Output of a DFT surrogate for materials that may not exist:

We ran ML-r2SCAN meta-GGA on a Nb3Ru gate electrode on SiO2 (remark: a learned potential made the glass; this method failed a lab check) and found that its Φm,eff is 3.96 eV.